Estimates, from a fitted model

Columns: ML-estimated lattice constant c [Å]; ML-estimated total thermal conductivity [W/(m K)]
BaSn3N (I4mm): 11.55 7.1
MgSi2Ni2C (I4/mmm): 11.93 23
Gd0.57Y0.43Ni3 (R-3m): 25.04 16
PrAl8Ga0.83Au4.17 (P4/mmm): 18.52 21
YbGa2Ni3 (P6/mmm): 3.851 32
BaGaN (P4/nmm): 8.06 3.1
In4GePb4S12 (P-421c): 9.85 0.64
TiNa2(CH2)3 (P42/m): 7.44 2.9
Sr3Tm4O9 (R3): 22.69 2.2
Na0.5K0.5Fe1.7As2 (I4/mmm): 13.02 2.5
(OH4)2BiCl6 (I41/amd): 10.12 0.8
Tm0.1Tb0.9Mn2Si2 (I4/mmm): 11.50 10
SmCo3Au (I4mm): 10.33 14
Cs2WI6O18 (R-3): 11.20 0.9
Bi6F32OPb8 (R-3): 10.52 0.63
K3YbTi2O8 (P-3m1): 9.09 2.7